Machine-learning estimates, not calculations

{"compound": "α-quartz SiO2", "system": "barium on the silicon site next to a H_i interstitial", "method": "surrogate HSE06", "neutral complex dissociation energy [eV]": 6.14}
{"compound": "β-Ga2O3", "system": "Li-on-Ga substitution and one Cl atom in place of a host O atom side by side", "method": "ML-predicted HSE06", "binding energy (positive if they attract) (Cl_O(+1) + Li_Ga(-2) → Cl_O–Li_Ga(-1)) [eV]": 1.67}
{"compound": "monoclinic ZrO2", "system": "extra, interstitial H atom next to a K interstitial", "method": "ML-estimated HSE06", "stabilization energy of the pair in H_i(+1) + K_i(+1) → H_i–K_i(+2) [eV]": -0.02}
{"compound": "A-La2O3", "system": "vacancy on the O site beside substitutional As on the La sublattice", "method": "ML-predicted HSE06", "charge-conserving binding energy for As_La(-2) + v_O(+2) → As_La–v_O(0) [eV]": 1.43}
{"compound": "HfZrO4", "space_group": "Pc", "system": "complex of a scandium atom occupying a hafnium site and a missing hafnium atom, an ordered alloy", "method": "ML-predicted HSE06", "equilibrium binding energy at the host's own trapped hole's level [eV]": 0.58}
{"compound": "α-Al2O3", "system": "Be on Al's site next to interstitial Na", "method": "estimated HSE06", "binding energy associated with Be_Al(+1) + Na_i(+1) → Be_Al–Na_i(+2) [eV]": 0.22}
{"compound": "bixbyite In2O3", "system": "complex of a hydrogen atom at an interstitial site and an extra, interstitial manganese atom", "method": "surrogate HSE06", "pair binding energy at total charge +5 [eV]": -1.17}
{"compound": "2H-WSe2", "system": "Nb_W-Fe_i complex", "method": "ML-predicted HSE06", "fixed-charge binding energy (q = 0) [eV]": 0.46}
{"compound": "β-Si3N4", "system": "Ga on Si's site next to P on Si's site", "method": "ML-estimated HSE06", "binding energy of the complex formed via Ga_Si(-1) + P_Si(+1) → Ga_Si–P_Si(0) [eV]": 0.75}
{"compound": "cubic BAs", "system": "F atom at an interstitial site beside Mg in place of one B atom", "method": "estimated HSE06", "binding energy when E_F lies at the valence band's top [eV]": 1.19}
{"compound": "diamond (C)", "system": "O on C's site next to interstitial Li", "method": "ML-estimated HSE06", "binding energy of the 0 complex [eV]": 4.07}
{"compound": "wurtzite ZnO", "system": "single F atom replacing O as a nearest neighbour of substitutional La on the Zn site", "method": "ML-HSE06", "binding energy with the Fermi level at mid-gap [eV]": -0.45}